{"formula": "amorphous Se-As-S (11 at.% As and 9 at.% S, balance Se)", "xc": "ML-r2SCAN+rVV10", "remark": "a learned potential made the glass", "density (d) [g/cm³]": 4.05}